Properties predicted by machine learning for materials that may not exist (not simulated directly).

ML-r²SCAN+rVV10 run on I4/mcm RbN3(112) on Fm-3m NaCl(100) (remark: this method failed a lab check) finished: work of separation = 0.31 J m⁻²
ML-r²SCAN+rVV10 run on PtSe2 (0001) (P-3m1) on top of InP (111)A (F-43m), fit 3 (remark: this method failed a lab check) finished: work of separation = 0.47 J m⁻²
ML-r²SCAN+rVV10 run on CaHI (001) (P4/nmm) on top of MgTe (11-20) (P6_3mc), fit 4 (remark: this method failed a lab check) finished: work of separation = 0.15 J m⁻²
ML-r²SCAN+rVV10 run on SiO2 (10-10) (P3_221) on top of AlGa3N4 (010) (Cm) [wurtzite (11-20)] (remark: this method failed a lab check) finished: work of separation = 3.36 J m⁻²